Compound  Symmetry  Theory  Result
Be2Si2AsP3  C2  ML-r2SCANh  ε_inf 8.5
tetragonal BeCdSi₂As₄  I4̄  ML-HSE06, on the structure from r2SCANh  high-frequency dielectric constant (HSE06) 10.2
Rb3KAs2O5  Cm  ML-r2SCAN  ε_inf 2.73
rhombohedral HgTm₂HfO₆  R3̄  ML-PBE0  ε_inf 4.05
BaSi2O5  P-1  ML-r2SCAN  ε_inf 2.82
orthorhombic CaY₂HfSe₆  Fdd2  ML-r2SCAN  ε_inf 6.71
orthorhombic Ba₃CrTe₃  Cmcm  ML-r2SCAN  ε_inf 7.19
monoclinic Sc₅Al₆Tl₃O₂₁  C2/m  ML-r2SCAN  ε_inf 4.12
triclinic Y₅W₄Mo₂O₂₆  P1  ML-HSE06, on the structure from r2SCAN+U  ε_inf 3.39
rhombohedral Cu₃PbMgO₆  R3̄c  ML-HSE06  ε_inf 4.93
MnBr2·2H2O  C2/m  ML-HSE06  ε_inf 2.94
orthorhombic MgPbO₃  Pnma  ML-r2SCAN  clamped-ion permittivity ε_∞ computed with the r2SCAN functional 5.52
monoclinic NaCaMn₂(HAsO₄)₂(AsO₄)  C2/c  ML-HSE06  ε_inf 2.96
monoclinic Sr₄Ca₂Pr₄S₃O₉  C2/m  ML-HSE06  ε_inf 4.05
LiCuBeSiO4  I-4  ML-r2SCAN  clamped-ion permittivity ε_∞ computed with the r2SCAN functional 3.40
CsRb3Pb8I16Br4  P-1  ML-r2SCAN  ε_inf 4.92
tetragonal NiZrWN₄  P4₁22  ML-HSE06  ε_inf 8.8
ZnInAlSeS3  P1  ML-HSE06  ε_inf 5.21
hexagonal Ba₃CaTiWO₉  P6₃mc  ML-HSE06  ε_inf 3.88
tetragonal YAgS₂  P4̄2₁m  ML-r2SCAN  clamped-ion permittivity ε_∞ computed with the r2SCAN functional 6.87
monoclinic ScGaSiO₅  Cc  ML-r2SCAN  clamped-ion permittivity ε_∞ computed with the r2SCAN functional 3.49
tetragonal RbNaO  I4/mmm  ML-r2SCAN  ε_inf 3.00
triclinic MnSiAs₂O₆  P1̄  ML-HSE06  ε_inf 3.04
CaHfTiGeO7  P-1  ML-r2SCAN  ε_inf 4.16